Values estimated by a neural network for real and hypothetical materials (not simulated directly):

ML-r²SCAN predicts that Tl3Ir deposited on ZrO2 (remark: a learned potential made the glass) has a unrelaxed work of separation of 0.33 J/m².